Learned estimates of DFT results for real and hypothetical materials (not simulated directly):

compound & method & remark & Schottky barrier Φ$_{n}$ [eV] \\
\hline
β-Ga$_{2}$O$_{3}$(001) with a LaPd$_{3}$ overlayer & ML-r2SCAN with HSE06 band edges & this method failed a lab check & 0.1 \\
AlGaN$_{2}$(0001) with a TaMoN overlayer & ML-r2SCAN with HSE06 band edges & this method failed a lab check & 1.4 \\